Properties predicted by machine learning for known or invented materials (not first-principles results)

Task: estimate the ML-r2SCAN+rVV10 with HSE06 band edges result for Cu(111) on Sr-ended SrZrO3(010) (orthorhombic perovskite structure).
Answer: n-type SBH 2.1 eV

Task: estimate the ML-r2SCAN+rVV10 result for Fm-3m Mg2Si(110) deposited on P-4m2 InGaSb2(100) [zincblende (110)] (remark: this method failed a lab check).
Answer: work of separation 1.4 J m-2

Task: estimate the ML-HSE06 result for Bi7Te42RuBr23Cl2 in Imm2.
Answer: high-frequency dielectric constant 8

Q: What does ML-r2SCAN give for Zn8Al15VO32 in R-3m?
A: The hole effective mass is 25 m0.

Task: estimate the ML-r2SCAN result for GaRhPd in Cmcm.
Answer: Drude plasma frequency 4.7 eV

Task: estimate the ML-HSE06 result for Lu2Mg2O5 in Cmcm.
Answer: high-frequency dielectric constant 3.4

Q: What does ML-r2SCAN give for Lu6CrO12 in Amm2?
A: The CBM effective mass is 8 m0.

Task: estimate the ML model of a dielectric-dependent hybrid+SOC result for the interface of KNb0.75Ta0.25O3 with CaHfO3, coherently strained to (001)-oriented Ba0.5Pb0.5HfO3 (remark: this method failed a lab check).
Answer: VBM of the first layer relative to the second layer 0.7 eV

Task: estimate the ML-r2SCAN result for the TiNbCu2 (211) surface in Fm-3m.
Answer: electron work function 4.0 eV

Q: What does ML-LDA give for Ti2AlSi2 in P4/mbm?
A: The K_0 is 147 GPa.

Q: What does an ML model of the study of adsorption in HSE06+D4 (starting from r2SCAN's structures) give for the (101) surface of Fe2Ni4Sn6Rh3 in I4/mcm?
A: The CO adsorption energy (HSE06+D4) is -2.0 eV.

Task: estimate the ML-r2SCAN and r2SCAN+rVV10 result for Sr6ZrSi2Te4S8 in Fddd.
Answer: ε(0) 13